# Approximate values from a learned model for possibly hypothetical materials (not simulated directly)

Q: What does ML-r²SCAN+rVV10 give for the (112) surface of tetragonal Bi4Au3CuBa2 [P-4m2]?
A: The E_vac − E_F is 3.80 eV.

Q: What does ML-r²SCAN give for monoclinic TlSbB2O6 [Cc]?
A: The predicted band gap is 3.83 eV.

Q: What does ML-HSE give for Gd2CoPuO6 [R-3]?
A: The predicted band gap is 2.77 eV.

Q: What does ML-r²SCAN give for BiAl2Te4 [P4/nnc]?
A: The ε_∞ is 9.1.

Task: estimate the ML-r²SCAN result for an isolated P solute atom in body-centered cubic Nb.
Answer: ΔH_sol (elemental solute reference) -1.41 eV

Q: What does ML-r²SCAN+rVV10 give for the (110) surface of orthorhombic Cu2SiSe3 [Cmc21]?
A: The E_surf is 0.46 J/m2.

Task: estimate the ML-r²SCAN+rVV10 with HSE06 band edges result for Fm-3m BaF2(110) on I-42d ZnSnAs2(110).
Answer: valence band discontinuity ΔE_v (positive if higher in BaF2) -5.33 eV

Task: estimate the ML-r²SCAN+rVV10 result for YAgThTe4 [P2/m].
Answer: direction-averaged phonon thermal conductivity of the isotopically pure crystal at room temperature from the Boltzmann transport equation with r2SCAN 1.36 W/mK

Q: What does ML-r²SCAN+rVV10 give for monoclinic Sn5Br6ClNO5 [P21]?
A: The formation energy per atom is -1.07 eV/atom.

Task: estimate the ML-r²SCAN result for amorphous Hf0.62Si0.38O1.021N0.653 (remark: a learned potential made the glass).
Answer: static dielectric constant 15.7

Task: estimate the ML-r²SCAN+U result for tetragonal GeV2O4 [I41/a].
Answer: hole effective mass 7.9 m₀

Q: What does ML-RPBE give for the (101) surface of orthorhombic PtNiIn [Imma]?
A: The hydrogen adsorption energy calculated with the RPBE functional is -0.37 eV.